Estimates for ideal, clean interfaces

Q: What does ML-r2SCAN+rVV10 give for R32 Ni3Se2(11-20) on I4/mcm Mo5Si3(110)?
A: The work of separation is 4.2 J/m².

Q: What does ML-r2SCAN+rVV10 give for a chalcopyrite AgAlTe₂(101)/tetragonal SnO₂(110) junction?
A: The work of separation is 1.3 J/m².

Q: What does ML-r2SCAN+rVV10 give for P4/nmm CaHI(001) on Fm-3m SrF2(110)?
A: The work of separation is 0.2 J/m².

Q: What does ML-r2SCAN+rVV10 give for Pmn21 Ag3PS4(100) on I41/amd YVO4(100)?
A: The work of separation is 0.6 J/m².

Task: estimate the ML-r2SCAN+rVV10 result for a hexagonal Ru(0001)/orthorhombic CsS(010) junction (remark: this method failed a lab check: work of separation).
Answer: work of separation 1.3 J/m²

Q: What does ML-r2SCAN+rVV10 give for I4/mcm Ta5Ge3(110) on R-3m RbTmO2(10-14) (remark: this method failed a lab check: work of separation)?
A: The work of separation is 1.8 J/m².

Task: estimate the ML-r2SCAN+rVV10 result for a hexagonal MnAs(101̄0)/cubic BeSe(110) junction (remark: this method failed a lab check: work of separation).
Answer: work of separation 0.3 J/m²

Q: What does ML-r2SCAN+rVV10 give for P6/mmm BaAg5(10-10) on I4/mcm TiSb2(101)?
A: The work of separation is 1.4 J/m².